Rough figures, taken from calculations and perturbed at random

Within approximate HSE06, a complex of B at a site normally held by Si and La at a site normally held by Hf at nearest-neighbour separation in hafnon, HfSiO4 is found to have a complex binding energy for total charge 0 of 2.32 eV.